Estimates for ideal, clean interfaces

ML-predicted r²SCAN+rVV10 predicts that the TiB₂ (101̄1) (P6/mmm)/Fe (111) (Im3̄m) interface has a work of separation W_sep of 3.79 J/m^2.

ML-predicted r²SCAN+rVV10 gives the ZrGe (010) (Pnma)/Ag₃AsSe₃ (112̄0) (R3c) interface (remark: this method failed a lab check: work of separation) a work of separation W_sep of 1.62 J/m^2.

ML-predicted r²SCAN+rVV10 predicts that the Ag₃PO₄ (110) (P4̄3n)/Ge₃N₄ (101̄0) (P31c) interface has a work of separation W_sep of 2.03 J/m^2.

ML-predicted r²SCAN+rVV10 gives the Cr₂AlC (101̄0) (P6₃/mmc)/CuAu (001) (P4/mmm) interface a work of separation W_sep of 2.5 J/m^2.

ML-predicted r²SCAN+rVV10 gives the TaB (111) (Cmcm)/MnO₂ (100) (P4₂/mnm) interface (remark: this method failed a lab check: work of separation) a work of separation W_sep of 3.27 J/m^2.

ML-predicted r²SCAN+rVV10 gives P6/mmm YB2(11-20) on Fd-3m LaPt2(110) a work of separation W_sep of 3.03 J/m^2.

ML-predicted r²SCAN+rVV10 gives P63/mmc NiSb(10-11) on F-43m GaSb(100) (remark: this method failed a lab check: work of separation) a work of separation W_sep of 1.71 J/m^2.

ML-predicted r²SCAN+rVV10 predicts that the Ag₃PS₄ (100) (Pmn2₁)/Li₃Sb (110) (Fm3̄m) interface has a work of separation W_sep of 1.19 J/m^2.

ML-predicted r²SCAN+rVV10 gives the LuRh₂ (110) (Fd3̄m)/TiRu (111) (Pm3̄m) interface a work of separation W_sep of 4.6 J/m^2.

ML-predicted r²SCAN+rVV10 gives the Ni₃S₂ (101̄1) (R32)/CaF₂ (111) (Fm3̄m) interface (remark: this method failed a lab check: work of separation) a work of separation W_sep of 0.35 J/m^2.

ML-predicted r²SCAN+rVV10 predicts that the Hf₃Si₂ (100) (P4/mbm)/Ta₃Al₂C (100) (P4₁32) interface has a work of separation W_sep of 5.12 J/m^2.

ML-predicted r²SCAN+rVV10 gives the Pt (110) (Fm3̄m)/ScPd₃ (110) (Pm3̄m) interface a work of separation W_sep of 5.25 J/m^2.